- LiMg4AgAs2Se2 [Pmmn], neutral Se vacancy, Se-rich: ML-HSE06 formation energy 4.04 eV